Rough figures, taken from calculations and perturbed at random.

Note on a bilayer with boron nitride on top of gallium(II) sulfide: conduction band offset ΔE_c (positive if lower in GaS) with approximate r2SCAN+rVV10 with HSE06 band edges is about 2.5 eV.
System: a bilayer with CdPSe3 on top of In2Se3-oct; functional: approximate r2SCAN+rVV10 with HSE06 band edges; conduction band offset ΔE_c (positive if lower in In2Se3-oct): about 1.57 eV.
With approximate HSE, the segregation energy from bulk In0.5Al0.5As for the Ge-for-Al or Ge-for-In substitution at the heterointerface of In0.5Al0.5As on (001)-oriented InP (1.43×10¹⁴ per cm²) is -0.01 eV.
The transition level ε(0/-) measured from the VBM for Ca replacing Al paired with Ca replacing Al in corundum (Al2O3), according to approximate PBE0, is 2.0 eV.
Property: pairing energy for Hf_In[+] + F_i[0] ⇌ (Hf_In–F_i)[+] (positive = bound); system: Hf on In's site next to interstitial F in bixbyite In2O3 (Ia-3) (remark: Hf_In–F_i can rearrange into a lower defect; F_i can rearrange into a lower defect); approximate r²SCAN value: about 0.42 eV.
Method: approximate r²SCAN; property: upper bound to the energy barrier for migration in three dimensions; structure: O-vacancy-assisted migration of O-site Cl in α-quartz GeO2 (P3_121, q = +1); value: 3.62 eV.
In approximate HSE, the pairing energy for neutral defects (positive = bound) associated with Sb replacing Si paired with As replacing Si in zinc-blende Si0.5Ge0.5 (F-43m, an ordered alloy) is 0.04 eV.
What does approximate PBE0 give for the pairing energy for B_Si[-] + Ti_Hf[0] ⇌ (B_Si–Ti_Hf)[-] (positive = bound) of Ti replacing Hf paired with B replacing Si in zircon-type HfO4Si? 0.26 eV.
As for H as an interstitial at the interface of Ge on Si(111) (1.95×10¹⁴ per cm²), the segregation energy from bulk Ge with approximate r²SCAN comes out at about -0.11 eV.
With approximate r²SCAN, the conduction band offset ΔE_c (positive if lower in Si) for the GaP/Si(001) interface is 0.31 eV.
Checked the approximate HSE pairing energy for Ca_Al[0] + O_N[+] ⇌ (Ca_Al–O_N)[+] (positive = bound) for O replacing N paired with Ca replacing Al in AlN and got about 0.68 eV.
Result for Pb_Ge or Pb_Si at the Si0.5Ge0.5/Ge(001) heterointerface (0.78×10¹⁴ per cm²) (remark: the alloy is an ordered stand-in), approximate r²SCAN level, segregation energy from bulk Si0.5Ge0.5: 0.06 eV.
